Estimated by a model fitted to DFT

Formula, Space group, Case, Functional, Migration barrier [eV]
SiC, P63mc, "Ca on interstitial sites in the +2 charge state, 4H", ML-estimated r2SCAN, 2.33